{"formula": "YAg2ScS4", "sg": "P2/m", "case": "Y on Ag's site", "xc": "ML-HSE06", "remark": "further charges may be stable", "(+1/0) CTL above the VBM [eV]": 1.99}
{"formula": "NaZnPO4 (sodium zinc phosphate)", "sg": "No. 14", "case": "Mg_Na center", "xc": "ML-r2SCAN with HSE06 band edges", "remark": "further charges may be stable", "(+1/0) CTL above the VBM [eV]": 5.12}
{"formula": "HfSiO4 (hafnium silicate)", "sg": "No. 141", "case": "Ti_Hf center", "xc": "ML-PBE0", "remark": "further charges may be stable", "(+1/0) CTL above the VBM [eV]": 0.46}
{"formula": "YN (yttrium nitride)", "sg": "No. 225", "case": "Y_i center", "xc": "ML-HSE06", "remark": "further charges may be stable", "(+1/0) CTL above the VBM [eV]": 1.04}
{"formula": "YTaO4 (yttrium tantalate)", "sg": "No. 13", "case": "C_O center", "xc": "ML-HSE06", "remark": "further charges may be stable", "(+1/0) CTL above the VBM [eV]": 3.04}
{"formula": "potassium indium antimonide KInSb4", "sg": "No. 62", "case": "Po_K center", "xc": "ML-r2SCAN+rVV10 with HSE06 band edges", "remark": "further charges may be stable", "(+1/0) CTL above the VBM [eV]": 0.59}
{"formula": "orthorhombic arsenic(V) oxide", "case": "S_O center", "xc": "ML-HSE06", "remark": "further charges may be stable", "(+1/0) CTL above the VBM [eV]": 1.20}
{"formula": "LiNbO3 (lithium niobate)", "sg": "No. 161", "case": "H_i center", "xc": "ML-r2SCAN with HSE06 band edges", "remark": "further charges may be stable", "(+1/0) CTL above the VBM [eV]": 4.36}
{"formula": "Y3BiO3", "sg": "C2/m", "case": "F on O's site", "xc": "ML-r2SCAN with HSE06 band edges", "remark": "further charges may be stable", "(+1/0) CTL above the VBM [eV]": 0.27}
{"formula": "ZnTe (zinc telluride)", "sg": "No. 186", "case": "H_i center", "xc": "ML-HSE06", "remark": "further charges may be stable", "(+1/0) CTL above the VBM [eV]": 0.93}
{"formula": "HgS", "sg": "F-43m", "case": "Cl on S's site", "xc": "ML-HSE06", "remark": "further charges may be stable", "(+1/0) CTL above the VBM [eV]": 0.38}
{"formula": "CsSm(CO3)2", "sg": "C2/c", "case": "N on O's site", "xc": "ML-HSE06", "remark": "further charges may be stable; 4f levels left out", "(+1/0) CTL above the VBM [eV]": 0.50}